A fitted model's guesses for real and hypothetical materials (not first-principles results):

With ML-HSE06 with spin–orbit coupling, we obtain for the InAlAs (62.5% In)/In0.25Al0.3125Ga0.4375As heterojunction, (001) orientation, at the in-plane lattice constant of AlAs0.875Sb0.125 (remark: this method failed a lab check) a valence band offset (In0.625Al0.375As relative to In0.25Al0.3125Ga0.4375As) of 0.09 eV. Calculations on ZrZn2 (space group C2/c, no. 15) with ML-r²SCAN yield a ΔEf of -0.32 eV atom⁻¹. Calculations on the BaHf0.5Sn0.5O3/KNbO3 heterojunction, (001) orientation, at the in-plane lattice constant of La0.5Bi0.5Al0.5Sc0.5O3 with an ML model of a dielectric-dependent hybrid with spin–orbit coupling (remark: this method failed a lab check) yield a valence band offset (BaHf0.5Sn0.5O3 relative to KNbO3) of -0.29 eV. Calculations on amorphous Si42H40C18 at 1.908 g/cm³ with ML-r²SCAN (remark: a learned potential made the glass) yield a low-frequency dielectric constant of 8.3. Calculations on a Hf3AlN(001)/MnTe(10-10) junction, fit 2 with ML-r2SCAN+rVV10 (remark: this method failed a lab check) yield a work of separation per unit area of 1.64 J/m^2. Calculations on monolayer PdS2 on MoSi2(110) with ML-r2SCAN+rVV10 yield a work of adhesion W_adh for rigid separation of 1.56 J/m^2. Calculations on a Ca(100) contact to Sr2In2O5(100) with ML-r2SCAN+rVV10 with HSE06 band edges (remark: this method failed a lab check) yield a Schottky barrier Φn of -0.21 eV. With ML-r²SCAN, we obtain for a Ca4PS2Cl(116) slab (space group I4/mmm, no. 139) an ionization potential (IP) of 3.88 eV.